{"formula": "trigonal Ba2GeO4 (barium orthogermanate)", "sg": "No. 144", "xc": "ML-r2SCAN + spin-orbit coupling", "conduction band spin-splitting energy [meV]": 0.0}
{"formula": "Gd6ScNb3O18", "sg": "P1", "xc": "ML-r2SCAN + spin-orbit coupling", "conduction band spin-splitting energy [meV]": 4.0}
{"formula": "monoclinic Fr6Si2O7", "sg": "No. 14", "xc": "ML-r2SCAN + spin-orbit coupling", "conduction band spin-splitting energy [meV]": 0.0}
{"formula": "monoclinic LiKSnS2", "sg": "No. 12", "xc": "ML-r2SCAN + spin-orbit coupling", "conduction band spin-splitting energy [meV]": 0.0}
{"formula": "triclinic BaLiInGa2SeS5", "sg": "No. 2", "xc": "ML-r2SCAN + spin-orbit coupling", "conduction band spin-splitting energy [meV]": 0.0}
{"formula": "monoclinic Na2AsTe3", "sg": "No. 14", "xc": "ML-r2SCAN + spin-orbit coupling", "conduction band spin-splitting energy [meV]": 0.0}
{"formula": "S20H26N4", "sg": "P-1", "xc": "ML-r2SCAN + spin-orbit coupling", "conduction band spin-splitting energy [meV]": 0.0}
{"formula": "Sb2XeF14", "sg": "P-1", "xc": "ML-r2SCAN + spin-orbit coupling", "conduction band spin-splitting energy [meV]": 0.0}
{"formula": "tetragonal K3SiF7", "sg": "No. 127", "xc": "ML-r2SCAN + spin-orbit coupling", "conduction band spin-splitting energy [meV]": 0.0}
{"formula": "monoclinic K2LaBiO4", "sg": "No. 10", "xc": "ML-r2SCAN + spin-orbit coupling", "conduction band spin-splitting energy [meV]": 0.0}
{"formula": "triclinic Y4H9At2NO2", "sg": "No. 2", "xc": "ML-r2SCAN + spin-orbit coupling", "conduction band spin-splitting energy [meV]": 0.0}
{"formula": "triclinic C14H21PO4", "sg": "No. 2", "xc": "ML-r2SCAN + spin-orbit coupling", "conduction band spin-splitting energy [meV]": 0.0}
{"formula": "C12H10Cl2", "sg": "C2/c", "xc": "ML-r2SCAN + spin-orbit coupling", "conduction band spin-splitting energy [meV]": 0.0}
{"formula": "orthorhombic Y2CoH4Br4", "sg": "No. 64", "xc": "ML-r2SCAN + spin-orbit coupling", "conduction band spin-splitting energy [meV]": 0.0}
{"formula": "Rb2Y2ZrS6", "sg": "C2/m", "xc": "ML-r2SCAN + spin-orbit coupling", "conduction band spin-splitting energy [meV]": 0.0}
{"formula": "rhombohedral RaTi(BSe3)2", "sg": "No. 166", "xc": "ML-r2SCAN + spin-orbit coupling", "conduction band spin-splitting energy [meV]": 0.0}
{"formula": "orthorhombic S7H5F2NO2", "sg": "No. 19", "xc": "ML-r2SCAN + spin-orbit coupling", "conduction band spin-splitting energy [meV]": 0.0}
{"formula": "rhombohedral BiGaO3", "sg": "No. 148", "xc": "ML-r2SCAN + spin-orbit coupling", "conduction band spin-splitting energy [meV]": 0.0}
{"formula": "rhombohedral Cs4ZnP2", "sg": "No. 166", "xc": "ML-r2SCAN + spin-orbit coupling", "conduction band spin-splitting energy [meV]": 0.0}
{"formula": "tetragonal CsLaIn9Te2As9", "sg": "No. 119", "xc": "ML-r2SCAN + spin-orbit coupling", "conduction band spin-splitting energy [meV]": 0.0}
{"formula": "NZP-type RbTi2(PO4)3", "xc": "ML-r2SCAN + spin-orbit coupling", "conduction band spin-splitting energy [meV]": 0.0}
{"formula": "K4HgSb2", "sg": "R-3m", "xc": "ML-r2SCAN + spin-orbit coupling", "conduction band spin-splitting energy [meV]": 0.0}
{"formula": "tetragonal K17Mg9CdOF35", "sg": "No. 107", "xc": "ML-r2SCAN + spin-orbit coupling", "conduction band spin-splitting energy [meV]": 0.0}
{"formula": "Ba6Ca2Zr4O15", "sg": "Pnma", "xc": "ML-r2SCAN + spin-orbit coupling", "conduction band spin-splitting energy [meV]": 0.0}